{"compound": "CsBa2NaCr6F24", "space_group": "No. 15", "method": "ML-r2SCAN+U", "remark": "without LO-TO splitting", "top optical phonon [cm-1]": 661}
{"compound": "CsYbF3", "space_group": "Pm-3m", "method": "ML-DFT-r2SCAN", "remark": "without LO-TO splitting", "top optical phonon [cm-1]": 369}
{"compound": "bismuth copper oxide (Bi2Cu2O5)", "space_group": "No. 55", "method": "ML-DFT-r2SCAN", "remark": "without LO-TO splitting", "top optical phonon [cm-1]": 631}
{"compound": "yttrium carbide (Y4C3)", "space_group": "No. 220", "method": "ML-DFT-r2SCAN", "remark": "without LO-TO splitting", "top optical phonon [cm-1]": 511}
{"compound": "hafnium chromium telluride (Hf6CrTe2)", "space_group": "No. 189", "method": "ML-r2SCAN+rVV10", "remark": "without LO-TO splitting", "top optical phonon [cm-1]": 240}
{"compound": "lanthanum chromium oxide (La2CrO3)", "space_group": "No. 2", "method": "ML-DFT-r2SCAN", "remark": "without LO-TO splitting", "top optical phonon [cm-1]": 528}
{"compound": "lithium tungsten oxide (Li2W2O7)", "space_group": "No. 64", "method": "ML-DFT-r2SCAN", "remark": "without LO-TO splitting", "top optical phonon [cm-1]": 995}
{"compound": "Ti2Si7Ge7O32", "space_group": "No. 8", "method": "ML-r2SCANh", "remark": "without LO-TO splitting", "top optical phonon [cm-1]": 1099}
{"compound": "Tb3Sb4RhS4", "space_group": "P-1", "method": "ML-DFT-r2SCAN", "remark": "without LO-TO splitting", "top optical phonon [cm-1]": 308}
{"compound": "RbReO4", "space_group": "I41/a", "method": "ML-DFT-r2SCAN", "remark": "without LO-TO splitting", "top optical phonon [cm-1]": 992}
{"compound": "lithium gold lead sulfide (LiAu2PbS4)", "space_group": "No. 15", "method": "ML-HSEsol", "remark": "without LO-TO splitting", "top optical phonon [cm-1]": 391}
{"compound": "Pt4Pb3 intermetallic", "space_group": "No. 220", "method": "ML-DFT-r2SCAN", "remark": "without LO-TO splitting", "top optical phonon [cm-1]": 163}
{"compound": "Lu6CrSi2S14", "space_group": "No. 1", "method": "ML-DFT-r2SCAN", "remark": "without LO-TO splitting", "top optical phonon [cm-1]": 559}
{"compound": "ScVNi2Sn2", "space_group": "Pmn21", "method": "ML-DFT-r2SCAN", "remark": "without LO-TO splitting", "top optical phonon [cm-1]": 281}
{"compound": "Sn2Se3S", "space_group": "P-1", "method": "ML-HSE06+D3", "remark": "without LO-TO splitting", "top optical phonon [cm-1]": 312}
{"compound": "CuAlGeSiN4", "space_group": "No. 7", "method": "ML-r2SCAN+rVV10", "remark": "without LO-TO splitting", "top optical phonon [cm-1]": 899}
{"compound": "CaZnS2", "space_group": "R3m", "method": "ML-r2SCAN+rVV10", "remark": "without LO-TO splitting", "top optical phonon [cm-1]": 340}
{"compound": "magnesium manganese titanium oxide (Mg3MnTi2O9)", "space_group": "No. 164", "method": "ML-r2SCAN+U", "remark": "without LO-TO splitting", "top optical phonon [cm-1]": 815}
{"compound": "Pt2(GeN2)F6", "space_group": "No. 23", "method": "ML-r2SCANh", "remark": "without LO-TO splitting", "top optical phonon [cm-1]": 1039}
{"compound": "BaScAgS3", "space_group": "Cmcm", "method": "ML-r2SCANh", "remark": "without LO-TO splitting", "top optical phonon [cm-1]": 315}
{"compound": "KSi2N3", "space_group": "No. 135", "method": "ML-DFT-r2SCAN", "remark": "without LO-TO splitting", "top optical phonon [cm-1]": 1128}
{"compound": "strontium silver telluride (Sr3Ag2Te4)", "space_group": "No. 12", "method": "ML-r2SCAN+rVV10", "remark": "without LO-TO splitting", "top optical phonon [cm-1]": 147}
{"compound": "SbO2(OH)·H2O", "space_group": "No. 4", "method": "ML-DFT-r2SCAN", "remark": "without LO-TO splitting", "top optical phonon [cm-1]": 3377}
{"compound": "zinc manganese fluoride (Zn3MnF8)", "space_group": "No. 8", "method": "ML-r2SCAN+U", "remark": "without LO-TO splitting", "top optical phonon [cm-1]": 542}
{"compound": "silver palladium sulfide (Ag2PdS2)", "space_group": "No. 1", "method": "ML-DFT-r2SCAN", "remark": "without LO-TO splitting", "top optical phonon [cm-1]": 348}
{"compound": "Nb3In2", "space_group": "P4/mbm", "method": "ML-DFT-r2SCAN", "remark": "without LO-TO splitting", "top optical phonon [cm-1]": 262}
{"compound": "TlNaMnSi4O10", "space_group": "No. 2", "method": "ML-r2SCAN+U", "remark": "without LO-TO splitting", "top optical phonon [cm-1]": 1149}
{"compound": "BaMg(SO4)2", "space_group": "No. 148", "method": "ML-DFT-r2SCAN", "remark": "without LO-TO splitting", "top optical phonon [cm-1]": 1183}
{"compound": "In2Ga3P3S3", "space_group": "No. 42", "method": "ML-r2SCANh", "remark": "without LO-TO splitting", "top optical phonon [cm-1]": 398}
{"compound": "NaAl7ON7H", "space_group": "No. 12", "method": "ML-DFT-r2SCAN", "remark": "without LO-TO splitting", "top optical phonon [cm-1]": 1891}
{"compound": "FeGe3H6Br2", "space_group": "No. 77", "method": "ML-r2SCAN+rVV10", "remark": "without LO-TO splitting", "top optical phonon [cm-1]": 1963}
{"compound": "Y2Sc4ZnCd2Te12", "space_group": "No. 227", "method": "ML-DFT-r2SCAN", "remark": "without LO-TO splitting", "top optical phonon [cm-1]": 240}